{"compound": "AlGaN2 (010) [wurtzite (10-10)]/Ga4GeO8 (001) junction, coincidence cell 3", "method": "ML-r2SCAN+rVV10 with HSE06 band edges", "valence offset (film less substrate) [eV]": 1.21}
{"compound": "amorphous Bi56In44 oxide", "method": "ML-r2SCAN+rVV10", "remark": "a learned potential made the glass", "density [g/cm³]": 7.74}